{"formula": "Al3B8(131)", "sg": "Cmmm, No. 65", "xc": "ML-r²SCAN+rVV10", "vacuum work function [eV]": 4.45}